formula; space group; functional; conduction-band effective mass [m_0]
SrCoO2I; Cmcm, No. 63; ML-r2SCAN+U; 2.54
Cd4Ga2O7; C2, No. 5; ML-r2SCAN meta-GGA; 0.190
TaICl3; P2/m, No. 10; ML-r2SCAN+rVV10; 3.2
AlCr3O9; Cc, No. 9; ML-r2SCAN+U; 7.2